Machine-learning estimates, not calculations

Pmmn TaNi3(001) on P6222 NbGe2(0001) was studied in surrogate r2SCAN+rVV10, where its interface separation energy equals 4.51 J/m^2.
orthorhombic Ge$_2$ON$_2$(110) with a γ′-Cu$_3$Al(100) overlayer was studied in surrogate r2SCAN+rVV10 (remark: this method failed a lab check: work of separation), where its interface separation energy equals 2.04 J/m^2.
Within surrogate r2SCAN+rVV10, cubic C(110) with a C15 ScNi$_2$(110) overlayer (remark: this method failed a lab check: work of separation) is found to have an interface separation energy of 4.83 J/m^2.
Within surrogate r2SCAN+rVV10, hexagonal TaB$_2$(10$\bar{1}$1) with a MoSi2-type TaNi$_2$(112) overlayer is found to have an interface separation energy of 4.24 J/m^2.
Within surrogate r2SCAN+rVV10, orthorhombic Ba$_2$ZnAs$_2$(010) with a bcc Li(110) overlayer (remark: this method failed a lab check: work of separation) is found to have an interface separation energy of 0.64 J/m^2.
trirutile Bi$_2$MgO$_6$(101) with a tetragonal MoO$_2$(101) overlayer was studied in surrogate r2SCAN+rVV10 (remark: this method failed a lab check: work of separation), where its interface separation energy equals 3.98 J/m^2.
rhombohedral IrF$_3$(01$\bar{1}$2) with a hexagonal Ta$_2$AlC(0001) overlayer was studied in surrogate r2SCAN+rVV10 (remark: this method failed a lab check: work of separation), where its interface separation energy equals 3.38 J/m^2.
F-43m AlP(111)A on R-3 SbI3(0001) was studied in surrogate r2SCAN+rVV10, where its interface separation energy equals 0.61 J/m^2.
cubic DyH$_2$(111) with a hexagonal Ho(0001) overlayer was studied in surrogate r2SCAN+rVV10, where its interface separation energy equals 1.96 J/m^2.
Im-3m Nb(110) on P-3m1 Zr5Te6(10-10) was studied in surrogate r2SCAN+rVV10, where its interface separation energy equals 2.56 J/m^2.
Within surrogate r2SCAN+rVV10, P63/mmc Zr3Al3C5(0001) on Fm-3m Co2FeAl(100) is found to have an interface separation energy of 3.83 J/m^2.
Within surrogate r2SCAN+rVV10, cubic PrB$_6$(111) with a hexagonal TiB$_2$(0001) overlayer is found to have an interface separation energy of 4.26 J/m^2.
cubic CaSe(100) with a cubic Ca(110) overlayer was studied in surrogate r2SCAN+rVV10 (remark: this method failed a lab check: work of separation), where its interface separation energy equals 0.55 J/m^2.
tetragonal LaCuOSe(101) with a monoclinic Ta$_6$S(10$\bar{1}$) overlayer was studied in surrogate r2SCAN+rVV10 (remark: this method failed a lab check: work of separation), where its interface separation energy equals 2.02 J/m^2.
Within surrogate r2SCAN+rVV10, hexagonal LiO(0001) with a cubic BP(111)A overlayer is found to have an interface separation energy of 1.49 J/m^2.
Pna21 ZnGeN2(100) on Pmc21 AlInN2(010) [wurtzite (10-10)] was studied in surrogate r2SCAN+rVV10, where its interface separation energy equals 3.61 J/m^2.